NaFrSe (#62), temperature: 300 K by ML-r²SCAN+rVV10 -> phonon frequency below which 50% of the heat is carried 25.8 1/cm
CsHBrF (Cm) by ML-r²SCAN + spin-orbit coupling -> r2SCAN+SOC band gap 5.22 eV
MgS2 (#194) by ML-r²SCAN+D4 -> total magnetic moment per atom 0.000 μB/atom
Au2SrSe4 (#156) by ML-r2SCAN meta-GGA -> polaron mass for holes 1.32 m0